# Approximate values from a learned model for possibly hypothetical materials

1. β-Ga1.25Al0.75O3–β-Al0.25In0.25Ga1.5O3 heterointerface on β-Al0.25Ga1.75O3(001): an ML model of a dielectric-dependent hybrid + spin-orbit coupling (remark: this method failed a lab check) E_c(β-Al0.25In0.25Ga1.5O3) - E_c(β-Al0.75Ga1.25O3) -0.7 eV
2. Ga0.625In0.375As–GaSb0.5As0.5 heterointerface on Si0.5Ge0.5(001): ML-HSE06 + spin-orbit coupling (remark: this method failed a lab check) E_c(GaAs0.5Sb0.5) - E_c(In0.375Ga0.625As) 0.5 eV
3. monoclinic YSb3S6(001) surface in P2_1/m: ML-r2SCAN+rVV10 valence band maximum below the vacuum level 6.0 eV
4. cubic Mg2ZnIn4Co2O12(310) surface in Fd-3m: ML-r2SCAN valence band maximum below the vacuum level 5.0 eV
5. monoclinic Sr2In3Bi2(111) surface in C2/m: ML-r2SCAN surface energy per unit area 0.4 J m-2
6. Cu2HfO3 in R-3: ML-r2SCAN incompressibility 93 GPa
7. BL SnAs: ML-r2SCAN+rVV10 (remark: this method failed a lab check) work of separation 0.36 J m-2
8. cubic LaRuMg3 in Pm-3n, single La ↔ Mg site swap, charge: 0: ML-r2SCAN E_f (close antisite pair) 1.2 eV